Estimates, from a fitted model

ML-estimated thermal conductivity [W/(m K)]:
LiLu0.2Sc0.8S2: 2.6
BaSe2F10: 0.76
Ca3Al2As4: 2.6
HoFeSb3: 4.0
NaBiSeO: 0.9
Ba3N2: 1.1
LiCdSr: 24
NaGa2AgSe4 [I-42d]: 0.9
MnCuF4: 3.1
RuP3: 22
ZnTiF6: 3.0
Li6Ge2Se7: 2.1
NaSnBAs2: 2.7
Na2Te3Ge: 0.70
Cu3NbS2.96Se1.04: 3.0
Rb0.85K0.15F: 1.3
Be0.85Mg0.15B2H8: 5.4
In5SiAgO10: 3.5
Ba4Mn3Zn3Cr2O19: 1.5
TaS: 25
Ge2Sm2Sr: 5.5
Sn2CS3NF11: 0.9
TbFeP2PtO9: 3.7
YZnSeO: 2.9